All results below come from a machine-learned surrogate that estimates what the named method would give; none is a calculation or measurement. Some random noise has been added.

In the estimated HSE06 description of the Au_i defect adjacent to interstitial Zn in monoclinic ZrO2, the association energy (energy released on pairing, with all species neutral) is 2.53 eV.
For a system consisting of the vacancy-dopant cluster GaSbV in silicon, the estimated HSE06 full dissociation energy (cost of separating the cluster into a vacancy and individual dopants, all neutral) is about 2.7 eV.
Based on estimated HSE06, the pairing energy (isolated neutral defects minus neutral pair, positive if bound) for a complex of the Ag-on-B substitution and B at an interstitial site at nearest-neighbour separation in BAs is estimated at 1.75 eV.
With estimated r2SCAN, the segregation energy (best interface site versus semiconductor bulk, negative values favour pile-up) for a substitutional N atom placed at the Nb3Sn-on-Si(110) interface (remark: an idealized interface) is -2.9 eV.
The estimated HSE06 prediction for the pair binding energy of Pt substituting for Ge and F on the Ge sublattice side by side in SiGe, ordered as zinc blende (the real alloy is random) (remark: all defects neutral) is 1.2 eV.
Entry for Al on the Ge sublattice at an interface site in the La (fcc)/Ge(001) stack (remark: an idealized interface): estimated r2SCAN segregation energy (energy change on moving the dopant from inside the semiconductor to its most stable interface site) = -1.0 eV.
The short answer is that the estimated r2SCAN dopant segregation energy (best interface site relative to the semiconductor interior, negative if the interface is preferred) for an interface between BaSi and Si(001) containing an extra Mo atom between lattice sites (remark: an idealized interface) is about -1.06 eV.
Going by estimated r2SCAN+rVV10, the relaxed separation work (lower of the values for leaving the impurity on the film or on the substrate) for W(110) on tungsten carbide-type TaN(10-10) with C impurities at 9.5e14 cm⁻² trapped beneath the film (remark: this method has passed no lab check, and failed one on pairs that react) should be 1.7 J/m².
Within the estimated HSE06 approximation, the binding energy (neutral pair relative to its separate neutral parts, positive if bound) for Na at a site normally held by Si adjacent to one O atom in an interstitial position in Si takes the value 1.9 eV.
